# Approximate values from a learned model

formula; symmetry; method; remark; energy of the lowest non-ferromagnetic order relative to the ferromagnetic state [meV per magnetic atom]
Fe1 In2; Fddd; ML-DFT (r2SCAN); -; -6
Ag1 Cr1 Fe1 Li1 S4; I-4; ML-DFT (r2SCAN); -; -151
ZrV2O5; Pnma; ML-r²SCAN+U; -; -6
Ca3 Co2 Tb2; Cmmm; ML-DFT (r2SCAN); 4f moments left out; -15
MnFe5B3; Cmcm; ML-DFT (r2SCAN); -; 53
Cl2 Fe2 S1; C2; ML-DFT (r2SCAN); -; -115
Tb2Mn2Al; Immm; ML-DFT (r2SCAN); 4f moments left out; -125
Mo2 O6 Rh1; P4_2/mnm; ML-DFT (r2SCAN); -; 0